Approximate values: calculated results with some random noise added.

At the approximate r²SCAN level, the lowest energy found relative to the nearest pair (charge 0, 4.02 Å apart) for a nearest-neighbor $\mathrm{Nb_{Hf}}$–$\mathrm{N_{O}}$ pair in monoclinic hafnia (#14) is 0.52 eV.
Estimated lowest energy found relative to the nearest pair (charge -1, 3.55 Å apart) for a nearest-neighbor $\mathrm{Zn_{Ga}}$–$\mathrm{S_{O}}$ pair in β-gallium(III) oxide (approximate r²SCAN): about 0.2 eV.
The entry for a nearest-neighbor $\mathrm{Si_{Hf}}$–$\mathrm{N_{O}}$ pair in o-hafnia (#29) records the approximate r²SCAN lowest energy found relative to the nearest pair (charge -1, 4.18 Å apart) as about 0.22 eV.
The approximate r²SCAN result for the lowest energy found relative to the nearest pair (charge 0, 3.53 Å apart) of a nearest-neighbor $\mathrm{S_{O}}$–$\mathrm{In_{Ga}}$ pair in β-gallium(III) oxide is about -0.08 eV.
Checked the approximate r²SCAN lowest energy found relative to the nearest pair (charge +1, 5.39 Å apart) for a nearest-neighbor $\mathrm{Va_{O}}$–$\mathrm{Sr_{La}}$ pair in hexagonal lanthana (#164) and got about 0.1 eV.
Estimated lowest energy found relative to the nearest pair (charge 0, 4.5 Å apart) for a nearest-neighbor $\mathrm{In_{Ga}}$–$\mathrm{Al_{Ga}}$ pair in wurtzite gallium(III) nitride (approximate r²SCAN): about 0.26 eV.
In the case of a nearest-neighbor $\mathrm{Y_{Zr}}$–$\mathrm{C_{O}}$ pair in HfZrO$_4$ (HZO) (#7, alloy with ordered site occupancy), the lowest energy found relative to the nearest pair (charge -3, 4.03 Å apart) from approximate r²SCAN is about -0.45 eV.
The lowest energy found relative to the nearest pair (charge 0, 2.95 Å apart) for a nearest-neighbor $\mathrm{Si_{C}}$–$\mathrm{Ge_{C}}$ pair in C (carbon) (#227), according to approximate r²SCAN, is about -2.85 eV.
For reference, the approximate r²SCAN lowest energy found relative to the nearest pair (charge +1, 2.52 Å apart) for a nearest-neighbor $\mathrm{O_{C}}$–$\mathrm{Al_{C}}$ pair in C (carbon) (#227) is 3.56 eV.
Question: For a nearest-neighbor $\mathrm{S_{N}}$–$\mathrm{Ga_{Al}}$ pair in wurtzite aluminum nitride, what is the lowest energy found relative to the nearest pair (charge +1, 3.64 Å apart) in approximate r²SCAN? Answer: 0.4 eV.
Going by approximate r²SCAN, the lowest energy found relative to the nearest pair (charge -4, 4.56 Å apart) for Ca on Zr's site next to Mg on Zr's site in monoclinic ZrO2 (P21/c) should be -0.2 eV.
Within the approximate r²SCAN approximation, the lowest energy found relative to the nearest pair (charge -3, 4.65 Å apart) for P on Si's site next to a vacancy of Hf in HfSiO4 (I41/amd) (remark: P_Si–v_Hf can rearrange into a lower defect) takes the value 0.92 eV.
The short answer is that the approximate r²SCAN lowest energy found relative to the nearest pair (charge +2, 4.34 Å apart) for Si on Ga's site next to Si on Ga's site in beta-Ga2O3 (C2/m) is about -0.12 eV.
Our approximate r²SCAN estimate of the lowest energy found relative to the nearest pair (charge 0, 3.6 Å apart) for C on O's site next to a vacancy of O in monoclinic ZrO2 (P21/c) is 0.90 eV.
Based on approximate r²SCAN, the lowest energy found relative to the nearest pair (charge 0, 3.92 Å apart) for a nearest-neighbor $\mathrm{In_{Hf}}$–$\mathrm{F_{O}}$ pair in monoclinic hafnia (#14) is estimated at about 0.40 eV.
The table lists the approximate r²SCAN lowest energy found relative to the nearest pair (charge -2, 3.53 Å apart) for a nearest-neighbor $\mathrm{N_{O}}$–$\mathrm{Ga_{Si}}$ pair in low quartz (silicon dioxide) as about -0.5 eV.
With the approximate r²SCAN functional, the lowest energy found relative to the nearest pair (charge 0, 5.91 Å apart) for a nearest-neighbor $\mathrm{Se_{P}}$–$\mathrm{C_{P}}$ pair in ZB indium(III) phosphide works out to about 0.3 eV.
In this work, the lowest energy found relative to the nearest pair (charge 0, 4.56 Å apart) for a nearest-neighbor $\mathrm{Ta_{Zr}}$–$\mathrm{La_{Zr}}$ pair in baddeleyite (zirconium dioxide) at the approximate r²SCAN level is 0.2 eV.
